compound & symmetry & method & transverse sound velocity [km/s] \\
\hline
cubic LuHf$_{3}$O & Pm$\bar{3}$m & ML-r²SCAN & 2.32 \\
tetragonal vanadium monotelluride & P4/nmm & ML-r2SCAN+rVV10 & 1.75 \\
triclinic FrRe$_{3}$O$_{6}$F$_{10}$ & P$\bar{1}$ & ML-r²SCAN & 1.23 \\
orthorhombic KHGe$_{2}$O$_{5}$ & Pnma & ML-r²SCAN & 2.62 \\
rhombohedral LaPd$_{3}$Au$_{9}$ & R3 & ML-r²SCAN & 1.28 \\
cubic Ta$_{6}$Co$_{23}$ & Fm$\bar{3}$m & ML-r²SCAN & 3.10 \\
hexagonal ThRhGa & P$\bar{6}$2m & ML-r²SCAN & 1.98 \\
MoO2Cl2 & Cmcm & ML-r2SCAN+rVV10 & 2.21 \\
Y2Ir2Si2C & C2/m & ML-r²SCAN & 3.01 \\
CaLa2Pd & Cmcm & ML-r²SCAN & 1.59 \\
Sr2Ca5 & R-3m & ML-r²SCAN & 1.99 \\
Sc3Co2Sn4 & Cmmm & ML-r²SCAN & 2.59 \\
tetragonal TaGaPdPt & I4/mmm & ML-r²SCAN & 2.00 \\
Ni2Mo9S6 & Pmm2 & ML-r²SCAN & 2.77 \\
tetragonal Mg$_{4}$Mn$_{3}$Al$_{7}$Zn$_{10}$ & P4/nmm & ML-r²SCAN & 3.08 \\
HfZnPN & R-3m & ML-r²SCAN & 2.88 \\
CaIr2As2 & P4/nmm & ML-r²SCAN & 2.04 \\
cubic Bi$_{3}$SeI$_{3}$ & I4$_{1}$32 & ML-r2SCAN+rVV10 & 1.113 \\
monoclinic MnHAs$_{2}$O$_{7}$ & P2$_{1}$/c & ML-r2SCAN+U & 2.76 \\
rhombohedral Sr$_{8}$P$_{3}$Te$_{4}$S & R$\bar{3}$m & ML-r²SCAN & 2.40 \\
YbCrO4Cl & P-1 & ML-r²SCAN & 2.34 \\
tetragonal La$_{5}$Pd$_{2}$Sn & I4/mcm & ML-r²SCAN & 1.36 \\
tetragonal Sr$_{3}$Ca$_{2}$Sb$_{3}$Br & I4/mcm & ML-r2SCAN+rVV10 & 2.39 \\
tetragonal Sr$_{2}$Au$_{4}$Ga$_{3}$B & P$\bar{4}$m2 & ML-r²SCAN & 1.65 \\
Ca2Fe2Si2Ir & C2/m & ML-r²SCAN & 2.97 \\
tetragonal SrYIn$_{6}$ & P4/mmm & ML-r²SCAN & 1.95 \\
rhombohedral Sc$_{2}$Zn$_{17}$ & R$\bar{3}$m & ML-r²SCAN & 2.92 \\
monoclinic La$_{4}$FeMg$_{2}$ & C2/m & ML-r²SCAN & 1.54 \\
tetragonal HfSiPd$_{2}$F$_{12}$ & I$\bar{4}$2d & ML-r²SCAN & 2.16 \\
Ta3W2Co & P4/mmm & ML-r²SCAN & 2.22 \\
orthorhombic ferric sulfide & Imm2 & ML-r2SCAN+rVV10 & 2.32 \\
tetragonal Fe$_{4}$NbPd$_{5}$ & P4/mmm & ML-r²SCAN & 2.69 \\